According to ML-r2SCAN meta-GGA, the (1 1 0) surface plane of Ba₆In₂Ga [No. 136] has a specific surface energy of 0.43 J m-2. At the ML-DFT (PBEsol) level, the (0 0 1) surface plane of YSc₂ZnO [No. 123] shows a work function Φ of 2.96 eV. According to ML-G0W0 with spin-orbit coupling, Sr₃Ge₂Sb₄ [No. 9] has a predicted band gap of 0.91 eV. According to ML-r²SCAN+U, the (0 0 1) surface plane of GaFeSbMoO₈ [No. 13] (from the bulk band edges) has a valence band maximum below the vacuum level of 6.23 eV. According to ML-r2SCAN meta-GGA, the (0 0 1) surface plane of ruthenium mononitride (RuN) [No. 129] has a specific surface energy of 1.03 J m-2. At the ML-r²SCAN+U level, neutral Vac_Ba in BaCo₂(NbO₄)₂ [No. 148] (Ba-rich conditions) shows a formation enthalpy of 8.97 eV. At the ML-r2SCAN meta-GGA level, melt-quenched amorphous Si₀.₇Lu₀.₂₄Ca₀.₀₆O₁.₈₂ (remark: a learned potential made the glass) shows a total dielectric constant (electronic + ionic) of 6.58. According to ML-vdW-DF-cx, Zr₅Se₄ [No. 87] has a predicted band gap of 0.00 eV. At the ML-r2SCAN meta-GGA level, a-Zr₀.₃₃Cu₀.₂₃Fe₀.₂₂P₀.₂₂ (remark: a learned potential made the glass; the modulus is about 15% above a fully relaxed glass's) shows a modulus of elasticity in tension of 120 GPa. According to ML-r2SCAN meta-GGA, NbPdTe5 [Cmcm] has a plasma frequency ω_p of 3.13 eV. At the ML-r²SCAN with HSE06 band edges level, Se on F's site in BaZn(CO3)F2 [P63/m] (remark: further charges may be stable) shows an E(1-/0) - E_VBM of 3.15 eV. At the ML-HSE06 hybrid DFT level, Be_Li in Li₂BeSnS₄ [No. 121] (remark: further charges may be stable) shows an E(0/1+) - E_VBM of 2.69 eV. At the ML-r²SCAN+rVV10 with HSE06 band edges level, monolayer ZrS2 on Cu(110) (remark: this method failed a lab check) shows an n-type Schottky barrier of 0.35 eV. According to ML-r2SCAN meta-GGA, the (0 0 1) surface plane of Rb₂(SeH)I [No. 11] has a valence band maximum below the vacuum level of 5.06 eV. According to ML-r2SCAN meta-GGA, the (1 0 1) surface plane of GeTaO₄ [No. 74] (from the bulk band edges) has a valence band maximum below the vacuum level of 6.55 eV. At the ML-r2SCAN meta-GGA level, Ba₄Mg₃Co₂ [No. 10] shows a formation energy of 0.10 eV/atom. According to ML-r2SCAN meta-GGA, NiAuFe [No. 12] has a plasma frequency ω_p of 5.84 eV. At the ML-RPBE level, the (1 1 7) surface plane of BaLaCuSi₃ [No. 69] shows a RPBE-calculated adsorption energy E_ads for OH of -1.41 eV. According to ML-r2SCAN meta-GGA, Zn₂NCl [No. 33] has a bulk modulus of 60 GPa. At the ML-r²SCAN+rVV10 level, P6/mmm ThIr5(10-10) on Fd-3m Ge(100), fit 2 (remark: this method failed a lab check) shows a work of separation of 3.27 J m-2. According to ML-r²SCAN+rVV10, amorphous Al41Si23Hf20Zr16 oxynitride with 8% N (remark: a learned potential made the glass) has a formation energy E_f of -3.15 eV/atom. At the ML-r2SCAN meta-GGA level, RbZnIn2P3 [Ama2] shows a bulk modulus of 46.0 GPa. At the ML-r²SCAN+rVV10 level, melt-quenched amorphous Zr₀.₄₄Sc₀.₂₈La₀.₂₈O₁.₇₂ (remark: a learned potential made the glass) shows a mass density (ρ) of 5.37 g cm⁻³. At the ML-r2SCAN meta-GGA level, the Ru impurity in Ni at T = 700 K shows a grain boundary segregation free energy of -0.23 eV.